These calculated values have been blurred a little, so none is exact

Calculations on the Fe–Sn complex (Fe_i–Sn_Si) in diamond cubic elemental silicon with approximate HSE06 hybrid DFT yield a binding energy for neutral defects (> 0 is attractive) of -0.51 eV.
Calculations on Ag on Zn's site next to Li on Zn's site in wurtzite ZnO (P63mc) with approximate HSE06 hybrid DFT (remark: Li_Zn probably holds its hole too weakly here) yield a binding energy for (Ag_Zn–Li_Zn)[2-] from Ag_Zn[-] + Li_Zn[-] (> 0 is attractive) of -0.72 eV.